Predictions of a model fitted to DFT for real and hypothetical materials (not simulated directly)

ML-r2SCAN+rVV10 run on C7H7ICoN2O4 (C2/c) finished: hole mass = 15.0 m₀
ML-r2SCAN meta-GGA run on Be6Ge2B2N4O7 (No. 2) finished: hole mass = 1.82 m₀
ML-r2SCAN meta-GGA run on K2NaBr2ClF12 (No. 2) finished: hole mass = 20.9 m₀
ML-r2SCAN+rVV10 run on Rb2YPuSe4 (No. 10) finished: hole mass = 1.22 m₀